Machine-learning estimates, not calculations

Q: What does ML-predicted HSE06 give for the Co_i defect adjacent to a single Li interstitial in m-HfO2?
A: The binding energy (attraction positive) for Co_i(-1) + Li_i(+1) → Co_i–Li_i(0) is 0.56 eV.